Estimated by a model fitted to DFT

We ran ML-estimated HSE06 hybrid DFT on a pair made of a K interstitial defect and an O self-interstitial in monoclinic HfO2 (P21/c, No. 14) and found that its pairing energy (energy released on pairing) for Fermi energy at the conduction band edge is 0.67 eV. When Fe migration by the vacancy mechanism in SiC (P63mc) (4H, on Si's site, paired with a vacancy of Si, charge 0) is calculated with ML-r2SCAN meta-GGA, the migration barrier is 4.75 eV. When a pair made of C replacing Al and a Ni interstitial defect in sapphire (Al2O3) is calculated with ML-estimated HSE06 hybrid DFT, the pairing energy (energy released on pairing) for (C(Al)–Ni(i))⁺ from C(Al)⁺ + Ni(i)⁰ is 2.63 eV.